Estimates, from a fitted model

Each compound, then its ML-estimated E_g [eV]
Bi1.8Sb0.2S3 1.26
LiZn4P3 1.58
orthorhombic La2SnS5 [Pnma] 1.57
RbPrTe2 2.23
AsMoOF9 4.64
C24H56Sb0.02Bi0.98I9N4 1.64
Ge4(Sb2S)3 0.80
CsK1.7Na0.3Sb 1.01
Ge2Sb2C4Se 1.51
cubic Ca0.03Ni0.97O [Fm-3m] 3.79
Sr3SnSb2S8 1.54
RbHSe2S0.1O6.9 4.56
Al0.1Ga1.9O3 5.06
CsPrGeSe4 2.35
Ba2As0.1Bi1.9Se5 0.93
Hg3AsSe4Cl 2.15